Machine-learning estimates, not calculations

## CuZn(110) on top of La-terminated X1 oxyorthosilicate-structured La2SiO5(010)
ML-predicted r2SCAN+rVV10 results
remark: this method failed a lab check: a work of adhesion's change between two substrates
work of separation (WoS): 0.9 J m⁻²

## I4/mmm In(101)/R-3c CaCO3(0001) interface
ML-predicted r2SCAN+rVV10 results
remark: this method failed a lab check: work of separation
work of interfacial separation: 0.3 J m⁻²

## Fd-3m PrPt2(110) on Im-3m K(100)
ML-predicted r2SCAN+rVV10 results
work of interfacial separation: 1.1 J m⁻²

## Fm-3m Co2MnGa(110) on P-42m AgIn5Se8(001)
ML-predicted r2SCAN+rVV10 results
remark: this method failed a lab check: work of separation
work of interfacial separation: 1.3 J m⁻²

## P-3m1 Ti2O(10-10)/P4/mbm Mo3B2(100) interface
ML-predicted r2SCAN+rVV10 results
work of interfacial separation: 5.2 J m⁻²

## Fm-3m Pd(110)/P4/nmm LaCuOSe(101) interface
ML-predicted r2SCAN+rVV10 results
remark: this method failed a lab check: work of separation
work of interfacial separation: 1.9 J m⁻²

## Pm-3m AuZn(111)/Immm V3B4(110) interface
ML-predicted r2SCAN+rVV10 results
work of interfacial separation: 2.9 J m⁻²

## P213 FeSi(110)/P42/mnm GeO2(110) interface
ML-predicted r2SCAN+rVV10 results
work of interfacial separation: 1.2 J m⁻²

## Fm-3m ScSb(100)/Pm-3m CsBr(110) interface
ML-predicted r2SCAN+rVV10 results
remark: this method failed a lab check: work of separation
work of interfacial separation: 0.4 J m⁻²

## P63/mmc NiSb(10-11)/Pnnm RuSb2(110) interface
ML-predicted r2SCAN+rVV10 results
remark: this method failed a lab check: work of separation
work of interfacial separation: 1.8 J m⁻²

## F-43m TiPtGe(110)/Imma NiFe2O4(100) [spinel (110)] interface
ML-predicted r2SCAN+rVV10 results
work of interfacial separation: 2.8 J m⁻²

## Fm-3m DyH2(111) on P-4m2 HgCdTe2(100) [zincblende (110)]
ML-predicted r2SCAN+rVV10 results
remark: this method failed a lab check: work of separation
work of interfacial separation: 1.2 J m⁻²

## Ir(111) on top of MnP-structured NiSi(111)
ML-predicted r2SCAN+rVV10 results
remark: this method has passed no lab check, and failed one on pairs that react
work of separation (WoS): 4.4 J m⁻²

## P-4m2 Si3Ge(112) [diamond structure (110)]/Pbam Bi2Al4O9(010) interface
ML-predicted r2SCAN+rVV10 results
work of interfacial separation: 0.9 J m⁻²

## Fd-3m La2Zr2O7(110)/P4/nmm BiOF(001) interface
ML-predicted r2SCAN+rVV10 results
work of interfacial separation: 0.7 J m⁻²

## C2/m TaTe2(20-1)/R-3m BaGeF6(01-12) interface
ML-predicted r2SCAN+rVV10 results
remark: this method failed a lab check: work of separation
work of interfacial separation: 0.2 J m⁻²

## Cmcm ZrTe5(010) on Cmcm BaZnOS(110)
ML-predicted r2SCAN+rVV10 results
remark: this method failed a lab check: work of separation
work of interfacial separation: 0.4 J m⁻²

## R-3m SrCN2(11-20) on P42/mnm ZnSb2O6(101)
ML-predicted r2SCAN+rVV10 results
work of interfacial separation: 0.9 J m⁻²

## Fm-3m Pt(100)/Fddd SrN6(001) interface
ML-predicted r2SCAN+rVV10 results
remark: this method failed a lab check: work of separation
work of interfacial separation: 1 J m⁻²

## Pm-3m YMg(110) on F-43m ZnS(110)
ML-predicted r2SCAN+rVV10 results
remark: this method failed a lab check: work of separation
work of interfacial separation: 2 J m⁻²

## P4/mmm MnPd(101)/I-42d AgAlSe2(101) interface
ML-predicted r2SCAN+rVV10 results
remark: this method failed a lab check: work of separation
work of interfacial separation: 1.6 J m⁻²

## F-43m NiMnSb(110)/Pm-3m KMgF3(100) interface
ML-predicted r2SCAN+rVV10 results
remark: this method failed a lab check: work of separation
work of interfacial separation: 0.6 J m⁻²

## P4/mbm Nb3Si2(110) on Fm-3m BaSe(100)
ML-predicted r2SCAN+rVV10 results
remark: this method failed a lab check: work of separation
work of interfacial separation: 1.2 J m⁻²

## Pmmn CuTe(001) on R-3m KLaTe2(0001)
ML-predicted r2SCAN+rVV10 results
remark: this method failed a lab check: work of separation
work of interfacial separation: 0.2 J m⁻²

## Fm-3m Al(111)/Pmmn Cu3Al(100) interface
ML-predicted r2SCAN+rVV10 results
work of interfacial separation: 2.6 J m⁻²

## C2/m ZnV2O6(001)/Fd-3m Si(110) interface
ML-predicted r2SCAN+rVV10 results
work of interfacial separation: 0.8 J m⁻²

## Cccm SrGa2Te4(010) on P42/mnm MgF2(110)
ML-predicted r2SCAN+rVV10 results
work of interfacial separation: 0.4 J m⁻²

## P-3m1 Ta2C(01-11)/P4/nmm BaZrN2(001) interface
ML-predicted r2SCAN+rVV10 results
remark: this method failed a lab check: work of separation
work of interfacial separation: 1.2 J m⁻²

## Pnnm FeAs2(010)/Fddd Ag2SO4(001) interface
ML-predicted r2SCAN+rVV10 results
work of interfacial separation: 1.2 J m⁻²

## Immm LiC(011)/P21/c La2SiO5(100) interface
ML-predicted r2SCAN+rVV10 results
work of interfacial separation: 0.9 J m⁻²

## Pnma CaSnO3(010)/Pnma PrScO3(100) interface
ML-predicted r2SCAN+rVV10 results
work of interfacial separation: 1.8 J m⁻²

## P63/mmc Tm(0001) on Ibam V6Si5(011)
ML-predicted r2SCAN+rVV10 results
work of interfacial separation: 3.4 J m⁻²